ML-DFT-r2SCAN predicts that Os₃Ir in contact with amorphous HfO₂ (remark: a learned potential made the glass) has a work of separation with slabs frozen at the interface geometry of 2.17 J/m².
ML-r2SCAN+rVV10 predicts that cesium niobate (P4mm) has a compression modulus of 65 GPa.
ML-DFT-r2SCAN gives Al₃Ge₂Mg₃Ni (P6̄2m) an average linear thermal expansion coefficient at room temperature of 15.7 ppm/K.
ML-r2SCAN+rVV10 with HSE06 band edges predicts that the L-Mg₂NF(101)/orthorhombic AlGaN₂(010) [wurtzite (10-10)] heterojunction has a valence band step from AlGaN₂ to Mg₂NF of 0.69 eV.
ML-DFT-r2SCAN predicts that a neutral S-site vacancy in Ca₃GeS (Cmcm) (S-rich limit) has a formation enthalpy of 5.21 eV.
ML-DFT-r2SCAN predicts that a (213̄1) slab of Dy₂GeRh₃ (R3̄m) has an E_vac − E_F of 3.50 eV.
ML-r2SCAN with HSE06 band edges gives a HfAl₃ contact on Si(110), with Ge segregated at the interface (remark: this method failed a lab check) a barrier height Φ_Bn of 0.40 eV.
ML-r2SCAN+rVV10 predicts that CuPd(110) on top of orthorhombic perovskite-type CaTiO₃(100) (remark: this method failed a lab check) has a work of interfacial separation per unit area of 1.08 J/m².
ML-DFT-r2SCAN gives an amorphous SiO₂–HfO₂ dielectric stack incorporating a layer of Na–B–O with cation fractions of 75% Na and 25% B (remark: a learned potential made the glass; this method failed a lab check; the HfO2 is largely crystalline) a change in threshold voltage of -1.374 V.
ML-DFT-r2SCAN gives amorphous Ga₀.₅₉Si₀.₂₉Ba₀.₁₂O₀.₄₆N₀.₇₅ (remark: a learned potential made the glass) a static k value of 12.0.
ML-DFT-HSE06 gives CdLi₄O₃ (R3̄m) an electronic part of the relative permittivity (ε_el) of 3.33.
ML-r2SCAN+rVV10 gives Ir(001) on B-ended MgB2(0001) (aluminium diboride structure) (remark: this method failed a lab check) a work of interfacial separation per unit area of 5.76 J/m².